Surrogate-model predictions

Compound & Theory & Remark & Result \\
\hline
orthorhombic CaTi2O4 (010) on top of orthorhombic Zr3AlN (001) & estimated r2SCAN+rVV10 & - & ideal work of separation (W_sep) 3.05 J/m^2 \\
Hf(0001) on MoO2(010) (tugarinovite structure) & estimated r2SCAN+rVV10 & this method has passed no lab check, and failed one on pairs that react & separation work 4.24 J/m^2 \\
Pm-3m YZn(100) on I4/mmm Hf3Te2(001) & estimated r2SCAN+rVV10 & - & ideal work of separation (W_sep) 1.61 J/m^2 \\
monoclinic Ni3Sn4 (20-1) on top of hexagonal LaCu2 (0001) & estimated r2SCAN+rVV10 & - & ideal work of separation (W_sep) 2.52 J/m^2 \\
rhombohedral CdCl2 (0001) on top of cubic GaN (110) & estimated r2SCAN+rVV10 & - & ideal work of separation (W_sep) 0.33 J/m^2 \\
tetragonal WB (001) on top of cubic NaCl (100) & estimated r2SCAN+rVV10 & this method failed a lab check: work of separation & ideal work of separation (W_sep) 0.37 J/m^2 \\
tetragonal SrGa4 (101) on top of hexagonal BaAg5 (10-10) & estimated r2SCAN+rVV10 & - & ideal work of separation (W_sep) 1.95 J/m^2 \\
monoclinic BaO2H2 (001) on top of InSe (0001) (P63/mmc) & estimated r2SCAN+rVV10 & - & ideal work of separation (W_sep) 0.32 J/m^2 \\